Surrogate-model predictions

compound; symmetry; case; theory; remark; result
wurtzite GaN; P63mc; C on Ga's site next to Ca on Ga's site; ML-predicted HSE06; -; binding energy evaluated at the valence band's top 1.33 eV
sphalerite (ZnS); -; 1NN complex of the Cl interstitial with the C_i defect; ML-predicted HSE06; shallow levels aren't counted; transition level above valence band (0/-1) 1.69 eV
tetragonal SrTiO3; -; Al_Sr-N_i pair; ML-predicted HSE06; shallow levels aren't counted; transition level above valence band (+4/+3) 0.98 eV
monoclinic HfO2; -; 0 state of Fe(i); ML-estimated HSE06; -; kinetic barrier to long-range diffusion 2.35 eV
B3 AlAs; -; B occupying one Al site and Si occupying one Al site on neighbouring sites; ML-estimated HSE06; -; Fermi-level-dependent binding energy at the valence band's top -0.01 eV
alpha-quartz SiO2; -; Ag replacing a Si atom next to a N_i interstitial; ML-estimated HSE06; -; binding energy of the 0 complex 3.47 eV
monoclinic ZrO2; -; single Ga atom replacing Zr immediately neighbouring an empty Zr lattice site; surrogate HSE06; shallow levels aren't counted; position of the -3/-5 level above the VBM 2.34 eV
B4 ZnO; -; Fe at a site normally held by Zn directly beside F substituting for O; estimated HSE06; -; pair binding energy for a Fermi level at the valence band's top -0.78 eV
alpha-CaF2; -; Re substituting for Ca in the first coordination shell of a single Ga atom replacing F; ML-predicted HSE06; -; binding energy (attraction positive) for Ga_F(-1) + Re_Ca(-2) → Ga_F–Re_Ca(-3) 1.08 eV
2H-AlN; -; Cd_Al substitution next to Y on the Al site; estimated HSE06; -; binding energy (positive if they attract) (Cd_Al(0) + Y_Al(0) → Cd_Al–Y_Al(0)) 0.08 eV
germanium; -; one Ti atom in place of a host Ge atom with substitutional Te on the Ge site as its nearest neighbour; ML-estimated HSE06; -; pair binding energy at total charge +2 0.27 eV
cubic diamond (C); -; H interstitial beside a Cr interstitial; estimated HSE06; -; energy released by the reaction Cr_i(+2) + H_i(0) → Cr_i–H_i(+2) 1.56 eV
α-Al2O3; R-3c; Sc_Al-Zn_Al complex; ML-estimated HSE06; -; binding energy at E_F = mid-gap 0.11 eV
zinc-blende GaAs; -; Sn-on-Ga substitution next to substitutional F on the As site; estimated HSE06; shallow levels aren't counted; transition level above valence band (+3/+1) 0.05 eV
rutile SnO2; -; Cl on O's site next to Si on O's site; surrogate HSE06; shallow levels aren't counted; transition level above valence band (+7/+5) 0.81 eV
hexagonal La2O3; -; vacancy-assisted Re on La sites (with V_La) in charge state +1; surrogate r2SCAN; -; migration barrier 2.37 eV
4H-SiC; P63mc; Ti on Si's site next to interstitial vanadium (V, which isn't a vacancy); ML-HSE06; shallow levels aren't counted; (0/+) level relative to the valence band maximum 2.07 eV
silicon; -; B_Si-Ga_Si complex; estimated HSE06; -; equilibrium binding energy at the conduction band's bottom -0.45 eV
cubic Y2O3; -; one F atom in place of a host O atom adjacent to the Sn_Y substitutional defect; ML-HSE06; -; energy gain upon F_O(-1) + Sn_Y(-1) → F_O–Sn_Y(-2) 0.87 eV
rhombohedral perovskite LaAlO3; -; nearest-neighbour configuration of a single Ca atom replacing Al and Ta occupying one La site; ML-HSE06; shallow levels aren't counted; CBM-referenced depth of ε(+2/+1) 4.95 eV
zinc-blende GaSb; F-43m; single Cu interstitial in the first coordination shell of the F interstitial; estimated HSE06; -; binding energy of the neutral pair 1.15 eV
SnO; P4/nmm; +4 state of Si atom at an interstitial site, tetragonal; surrogate r2SCAN; -; diffusion barrier 1.24 eV
β-Ga2O3; -; nearest-neighbor pair of a missing Ga atom and Re replacing a Ga atom; estimated HSE06; shallow levels aren't counted; +2/+1 level, VBM-referenced 1.38 eV
HfZrO4; Pc; complex of C replacing a Zr atom and a N interstitial, an ordered alloy; ML-HSE06; shallow levels aren't counted; ε(+5/+3) referenced to the valence band edge 1.01 eV
bixbyite Sc2O3; -; Mo_i, q = +2; ML-r2SCAN; -; migration energy 2.01 eV
cuprite Cu2O; -; nearest-neighbor pair of a Ti atom occupying a Cu site and a Ti atom occupying a Cu site; surrogate HSE06; shallow levels aren't counted; transition level above valence band (+2/+1) 1.16 eV
zinc-blende GaP; F-43m; Ba on Ga's site next to Nb on Ga's site; surrogate HSE06; shallow levels aren't counted; energy of the +1/0 transition above the valence band top 0.95 eV
hexagonal BN; -; Fe_B substitutional defect and a single In atom replacing B side by side; ML-estimated HSE06; -; neutral complex dissociation energy 0.29 eV
CdTe; F-43m; interstitial Zr diffusion, zinc-blende, charge 0; surrogate r2SCAN; -; activation energy for migration 1.04 eV
rutile TiO2; P42/mnm; As on O's site next to interstitial H; surrogate HSE06; -; complex binding energy for total charge +8 0.13 eV
CuAu-I ordered InGaAs2; -; Ca_In-Ni_i pair, an ordered alloy; surrogate HSE06; shallow levels aren't counted; transition level below conduction band (0/-1) 0.22 eV
sphalerite ZnTe; -; Sn_Zn-V_Zn complex; ML-predicted HSE06; shallow levels aren't counted; (+1/0) level measured from the valence band maximum 0 eV